| Formula | Theory | Remark | Effective work function [eV] |
|---|---|---|---|
| Pt3Hf/amorphous SiO2 stack | ML-DFT (r2SCAN) | a learned potential made the glass; this method failed a lab check | 4.59 |